Properties predicted by machine learning

[ML-r²SCAN] Ca5CdGa4 [Cm, #8]: absorption of a small sphere in water (700 to 1350 nm) = 5.78 μm²/μm³
[ML-HSE06] Ca6Mg2As2Te5 [R-3m, #166]: estimated least direct gap = 2.46 eV
[ML-r²SCAN+rVV10] SrHgAsSe4 [Ama2, #40]: elastic constant (C11) = 53 GPa
[ML-r²SCAN] Ag2TaO2(PO4) [C2/m]: distance to the next conduction band = 1.21 eV